Estimated by a model fitted to DFT

monoclinic HfO2, B occupying one Hf site next to the F_O substitutional defect by ML-HSE06 -> binding energy at E_F = mid-gap 0.89 eV
zinc-blende GaAs [F-43m], complex of Nb at a Ga site and substitutional Zn on the Ga sublattice by ML-estimated HSE06 -> pair binding energy at total charge +1 0.57 eV